crystal; symmetry; theory; predicted bandgap [eV]
tetragonal Eu2CaGeAs; P4/mmm; ML-r2SCAN+rVV10; 0.0